Approximate values from a learned model for known or invented materials (not first-principles results).

We ran ML-DFT-r2SCAN on CeNiGeH in P4/nmm and found that its formation enthalpy is -0.72 eV per atom.